Machine-learning estimates, not calculations

Crystal  Method  Remark  Work of separation [J m-2]
TiSi2(001) [Cmcm]/trigonal SrZn2As2(10-11) interface  ML-r2SCAN+rVV10  this method failed a lab check: work of separation  1.01
TiSi2(010) [Fddd]/orthorhombic TlAgTe(001) interface  ML-r2SCAN+rVV10  this method failed a lab check: work of separation  1.43
fcc Pd(110)/cubic ZnS(110) interface  ML-r2SCAN+rVV10  this method failed a lab check: work of separation  1.69
fluorite-type DyH2(111)/hexagonal K3As(0001) interface  ML-r2SCAN+rVV10  this method failed a lab check: work of separation  0.43
Im-3m Mo(111) on Cmcm La3TaO7(110)  ML-r2SCAN+rVV10  this method failed a lab check: work of separation  1.85
cubic YB6(110)/cubic CsH(100) interface  ML-r2SCAN+rVV10  this method failed a lab check: work of separation  1.09
tetragonal ZrH2(101)/cubic RbCl(100) interface  ML-r2SCAN+rVV10  this method failed a lab check: work of separation  0.25
cubic CuCl(110)/rhombohedral AgScO2(0001) interface  ML-r2SCAN+rVV10  -  0.75